Estimates, from a fitted model

Columns: ML-estimated band gap [eV]; ML-estimated highest optical phonon frequency [cm⁻¹]; ML-estimated thermal conductivity k [W/m·K]; ML-estimated point of fusion [K]; ML-estimated formation enthalpy [eV/atom]
Cs₃S₄ | 2.33, 463, 0.68, 716, -1.07
SnI₁.₇F₀.₃ | 2.35, 211, 0.51, 555, -0.73
Fe2MgIr0.85Pt0.15O6 | 0.92, 702, 6.5, 1564, -1.71
K₂Cu₂W₃O₁₂ | 2.43, 1012, 2.36, 1324, -1.99
BiSnTmS4 | 1.11, 318, 0.80, 1282, -1.05
K₄CaSe₃ | 2.69, 189, 1.94, 1239, -1.52
CsBiO2 | 2.90, 577, 1.10, 1023, -1.44
KTbGeSe4 | 2.19, 287, 1.01, 1171, -1.29